Estimated by a model fitted to DFT

compound  space group  case  theory  result
β-Si3N4  P63/m  Si on N's site next to Sn on Si's site  ML-HSE06 hybrid DFT  association energy (isolated defects minus complex) for (Si_{N}-Sn_{Si})^{+} from Si_{N}^{+} + Sn_{Si}^{0} 0.69 eV
zincblende Si0.5Ge0.5  F-43m  F_{i}-In_{Si} associate, ordered alloy  ML-predicted HSE06 hybrid DFT  association energy (isolated defects minus complex) for (In_{Si}-F_{i})^{2-} from In_{Si}^{-} + F_{i}^{-} -0.22 eV
corundum (Al2O3)  -  Ta_{Al}-Mg_{Al} associate  estimated HSE06 hybrid DFT  association energy (isolated defects minus complex) for neutral defects 5.81 eV
cubic Y2O3  Ia-3  Cu on Y's site next to Ga on Y's site  surrogate HSE06 hybrid DFT  association energy (isolated defects minus complex) for (Cu_{Y}-Ga_{Y})^{-} from Cu_{Y}^{-} + Ga_{Y}^{0} 0.53 eV
monoclinic ZrO2  -  Zr_{i}-Hf_{Zr} associate  surrogate HSE06 hybrid DFT  association energy (isolated defects minus complex) for (Hf_{Zr}-Zr_{i})^{2+} from Hf_{Zr}^{0} + Zr_{i}^{2+} 0.13 eV
wurtzite GaN  -  Zr_{Ga}-Zr_{Ga} associate  ML-HSE06 hybrid DFT  association energy (isolated defects minus complex) for neutral defects -0.08 eV
ZB GaAs  -  Co_{i}-N_{As} associate  ML-HSE06 hybrid DFT  association energy (isolated defects minus complex) for Fermi level at the conduction band minimum 0.16 eV
2H-AlN  -  Si_{N}-Si_{Al} associate  ML-estimated HSE06 hybrid DFT  association energy (isolated defects minus complex) for (Si_{Al}-Si_{N})^{0} from Si_{Al}^{+} + Si_{N}^{-} 1.45 eV